Estimated by a model fitted to DFT

| crystal | method | remark | separation work [J/m²] |
|---|---|---|---|
| Nb₃B₄(101) [Immm] on scandium aluminate (100) [Pnma] | surrogate r2SCAN+rVV10 | this method failed a lab check: work of separation | 2.2 |
| P6/mmm ScB2(11-20) on Fm-3m CaS(100) | surrogate r2SCAN+rVV10 | this method failed a lab check: work of separation | 1 |